Neither calculated nor measured, every value below is a machine-learned model's estimate of what the named method would find. Some random noise has been added.

The attachment energy (one extra neutral interstitial joining a neutral cluster, positive if bound) obtained with estimated HSE for a complex of one vacancy and two S on adjoining lattice sites in diamond cubic Si (Fd$\bar{3}$m, cubic) with B at an interstitial site attached is 3.3 eV.
If estimated HSE is used for the palladium-strontium pair ($\mathrm{Pd_{Si}}$–$\mathrm{Sr_{Si}}$) in Si-I, the resulting pair binding energy (energy released on pairing) for neutral pair from neutral constituents is 1.6 eV.
Next is a Mn–N defect pair (Mn_Ge–N_Ge) in zinc blende SiGe (an ordered alloy), where estimated HSE puts the pairing energy (neutral pair from neutral constituents, > 0 is attractive) at 1.78 eV.
The estimated HSE number for the binding energy (positive if they attract) (between neutral defects) of C on Si's site next to vanadium on Si's site in diamond cubic Si (Fd-3m) is 1.2 eV.
Estimated complex binding energy (neutral defects, energy released on pairing) for P on Ge's site next to interstitial Hf in diamond-cubic Ge (Fd-3m) (estimated HSE): about 0.7 eV.
This section concerns an interstitial Pt atom held at the dopant-decorated vacancy Mg4V in silicon (Si) (remark: all defects neutral), whose stepwise interstitial binding energy in estimated HSE is 2.8 eV.
The value we adopt for the estimated HSE trapping energy (energy released when the neutral cluster binds one more neutral interstitial) of Mn at an interstitial site held at the N2V cluster in diamond-cubic Ge is about 3.22 eV.
Estimated binding energy Eb for neutral pair from neutral constituents (energy released on pairing) for the Zr_i–Br_Ge pair in diamond-cubic Ge (Fd-3m) (estimated HSE): 2.4 eV.
Question: For Nb at an interstitial site attached to a vacant site bordered by three As in substitutional positions in diamond cubic Si (Fd-3m) (remark: all defects neutral), what is the incremental interstitial binding energy in estimated HSE? Answer: 2.2 eV.
Evaluating the association energy for neutral defects (> 0 is attractive) for a Sn–Cu defect pair (Sn_Ge–Cu_i) in zinc-blende SiGe (atomically ordered alloy) with estimated HSE gives 0.01 eV.
System: a monovacancy with one Sn and two Mg substituted in its first shell in diamond-cubic Ge; functional: estimated HSE; total binding energy (neutral cluster relative to all its separate neutral parts, positive if bound): 3.4 eV.
